{"formula": "Rh8Si5B4", "sg": "Fmmm", "xc": "ML-r2SCAN", "elastic constant (C66) [GPa]": 87.3}
{"formula": "Zn6GeSbRh2", "sg": "Pm", "xc": "ML-r2SCAN", "states at Fermi level [per eV per atom]": 0.263}
{"formula": "hexagonal YZr3 intermetallic", "sg": "P6_3/mmc", "xc": "ML-r2SCAN", "colour CIELAB (L*)": 82.2}
{"formula": "Ca3PuHf2N6", "sg": "C2/m", "xc": "ML-r2SCAN shifted to the HSE06 gap", "refractive index at 589 nm (along c)": 2.89}
{"formula": "monoclinic C2 Mg1 Ni1 Sn2 Sr4", "sg": "C2", "xc": "ML-r2SCAN", "hydrostatic bulk modulus [GPa]": 41}
{"formula": "NdZnGe", "sg": "P63/mmc", "xc": "ML-r2SCAN", "reflectance (550 nm) [%]": 47.0}
{"formula": "La3ScNi4", "sg": "P4/mmm", "xc": "ML-r2SCAN", "Debye temperature [K]": 205}
{"formula": "tetragonal CuHg2InSe4 (copper mercury indium selenide)", "sg": "I-4", "xc": "ML-r2SCAN+rVV10", "reflectance (650 nm) [%]": 32.6}